Properties predicted by machine learning for possibly hypothetical materials (not calculations):

[ML-r2SCAN+rVV10] I-4 Cu2ZnSnSe4(100)/F-43m InP(110) junction (remark: this method failed a lab check): work of separation = 1.0 J/m²
[ML-r2SCAN+rVV10] Pm-3m KMgF3(100)/P6/mmm TiB2(0001) junction (remark: this method failed a lab check): work of separation = 1.1 J/m²
[ML-r2SCAN+rVV10] Fm-3m TiC(100) on R3m Ga3PO7(11-20) (remark: this method failed a lab check): work of separation = 1.8 J/m²
[ML-r2SCAN+rVV10] P63mc MgTe(10-10)/P63/mmc MoSe2(0001) junction (remark: this method failed a lab check): work of separation = 0.2 J/m²
[ML-r2SCAN+rVV10] P-6m2 WC(10-10)/P-3m1 MgBr2(0001) junction (remark: this method failed a lab check): work of separation = 0.2 J/m²
[ML-r2SCAN+rVV10] Fd-3m PrMg2(110)/P-3m1 Sb2Te(0001) junction (remark: this method failed a lab check): work of separation = 1.8 J/m²
[ML-r2SCAN+rVV10] Cmc21 Bi2SiO5(100)/Cmmm Ta5B6(010) junction (remark: this method failed a lab check): work of separation = 3.3 J/m²
[ML-r2SCAN+rVV10] Pm-3m TmAu(100) on Fm-3m MgO(100) (remark: this method failed a lab check): work of separation = 0.9 J/m²
[ML-r2SCAN+rVV10] Pm-3m TiRe(110) on Fm-3m SnF3(100) (remark: this method failed a lab check): work of separation = 1.9 J/m²
[ML-r2SCAN+rVV10] Fm-3m Ag(111)/P21/c Ba3As14(010) junction, lattice match 2 (remark: this method failed a lab check): work of separation = 0.8 J/m²
[ML-r2SCAN+rVV10] P21/c XeF3(010) on Pm-3n Nb3Au(110) (remark: this method failed a lab check): work of separation = 5.9 J/m²
[ML-r2SCAN+rVV10] C2/c LaNbO4(110)/P42/mnm ZnSb2O6(101) junction (remark: this method failed a lab check): work of separation = 1.4 J/m²
[ML-r2SCAN+rVV10] P-3m1 HfS2(0001)/R3c BaB2O4(11-20) junction (remark: this method failed a lab check): work of separation = 0.4 J/m²
[ML-r2SCAN+rVV10] Cmcm HfSi2(010)/P21/c HfO2(11-1) junction (remark: this method failed a lab check): work of separation = 1.8 J/m²
[ML-r2SCAN+rVV10] P4/mmm TiAl(110) on R-3m RbLaO2(10-14), fit 2 (remark: this method failed a lab check): work of separation = 1.1 J/m²
[ML-r2SCAN+rVV10] Fm-3m Ir(100)/R-3m CuGaO2(01-12) junction (remark: this method failed a lab check): work of separation = 2.0 J/m²
[ML-r2SCAN+rVV10] C2/m TaAs2(10-1)/P4/mmm NbIr(100) junction, lattice match 3 (remark: this method failed a lab check): work of separation = 3.3 J/m²
[ML-r2SCAN+rVV10] P-3m1 SiTe2(01-11)/Pnnm FeAs2(010) junction (remark: this method failed a lab check): work of separation = 0.8 J/m²
[ML-r2SCAN+rVV10] Fm-3m Ca(100)/Pbcn BiVO4(010) junction (remark: this method failed a lab check): work of separation = 2.8 J/m²
[ML-r2SCAN+rVV10] Pm-3m YPt3(111)/F-43m GaAs(110) junction (remark: this method failed a lab check): work of separation = 2.2 J/m²
[ML-r2SCAN+rVV10] C2/m SrBi2O4(100)/P4/nmm PrSF(001) junction (remark: this method failed a lab check): work of separation = 0.3 J/m²
[ML-r2SCAN+rVV10] Fm-3m Ag(111) on Cmmm Ru5B6(010) (remark: this method failed a lab check): work of separation = 2.6 J/m²
[ML-r2SCAN+rVV10] P63/mmc Ru(10-10)/R-3m NaTlO2(10-14) junction (remark: this method failed a lab check): work of separation = 2.3 J/m²
[ML-r2SCAN+rVV10] Cmc21 Si2N2O(110)/P63/mmc BaNiO3(11-20) junction, lattice match 2 (remark: this method failed a lab check): work of separation = 2.0 J/m²
[ML-r2SCAN+rVV10] Pm-3m NdCd(111)/P4/mmm K2PtCl4(001) junction (remark: this method failed a lab check): work of separation = 1.4 J/m²
[ML-r2SCAN+rVV10] C2/c NdNbO4(22-1)/P63/mmc MnSb(10-10) junction (remark: this method failed a lab check): work of separation = 0.8 J/m²
[ML-r2SCAN+rVV10] Fm-3m Au(110)/C2/m Nb6C5(021) junction (remark: this method failed a lab check): work of separation = 3.0 J/m²
[ML-r2SCAN+rVV10] P4/mbm Mo3B2(100)/Pnnm CuSe2(010) junction (remark: this method failed a lab check): work of separation = 3.5 J/m²
[ML-r2SCAN+rVV10] P6/mmm NdGa2(0001) on Fd-3m Si(100) (remark: this method failed a lab check): work of separation = 2.7 J/m²
[ML-r2SCAN+rVV10] Fm-3m NbN(100)/F-43m BN(110) junction (remark: this method failed a lab check): work of separation = 1.3 J/m²
[ML-r2SCAN+rVV10] Fm-3m ZrC(100)/I4/mcm V5Si3(101) junction (remark: this method failed a lab check): work of separation = 3.1 J/m²
[ML-r2SCAN+rVV10] Pm-3m YZn(100)/P3221 SiO2(01-11) junction (remark: this method failed a lab check): work of separation = 2.6 J/m²